1. HfRb₂Te₃ in Aem2: ML-r2SCAN+rVV10 estimated band gap 1.07 eV
2. Ba₃GeS₈Si₃ in P-31m: ML-r2SCAN+rVV10 estimated band gap 2.03 eV
3. Li2CaReBr8 in I-4: ML-r2SCAN+rVV10 estimated band gap 1.67 eV
4. Co₅FeNb₆Ru₅Ti in C222: ML-DFT-r2SCAN estimated band gap 0.00 eV